Task: estimate the ML-r2SCAN+rVV10 result for a film of Pt(001) on CrB-structured TaB(111) (remark: this method failed a lab check).
Answer: ideal work of separation (W<sub>sep</sub>) 5.2 J m-2

Q: What does ML-r2SCAN+rVV10 give for In(101) on GeO2(100) (rutile structure) (remark: this method failed a lab check)?
A: The ideal work of separation (W<sub>sep</sub>) is 0.5 J m-2.

Task: estimate the ML-r2SCAN+rVV10 result for a film of Be(0001) on bixbyite-structured Sc<sub>2</sub>O<sub>3</sub>(110) (remark: this method failed a lab check).
Answer: ideal work of separation (W<sub>sep</sub>) 1.2 J m-2

Task: estimate the ML-r2SCAN+rVV10 result for a film of Sr(111) on spinel-structured ZnGa<sub>2</sub>O<sub>4</sub>(001) (remark: this method failed a lab check).
Answer: ideal work of separation (W<sub>sep</sub>) 1.9 J m-2

Task: estimate the ML-r2SCAN+rVV10 result for Ga(010) on Si2N2O(010) (sinoite structure) (remark: this method failed a lab check).
Answer: ideal work of separation (W<sub>sep</sub>) 1.7 J m-2

Q: What does ML-r2SCAN+rVV10 give for a film of Au(001) on CuAl2-structured Ni<sub>2</sub>B(101) (remark: this method failed a lab check)?
A: The ideal work of separation (W<sub>sep</sub>) is 3.1 J m-2.

Q: What does ML-r2SCAN+rVV10 give for a film of Pb(001) on scheelite-structured SrMoO<sub>4</sub>(001) (remark: this method failed a lab check)?
A: The ideal work of separation (W<sub>sep</sub>) is 0.3 J m-2.

Task: estimate the ML-r2SCAN+rVV10 result for a film of NiAl(110) on rutile-structured OsO<sub>2</sub>(101) (remark: this method failed a lab check).
Answer: ideal work of separation (W<sub>sep</sub>) 2.6 J m-2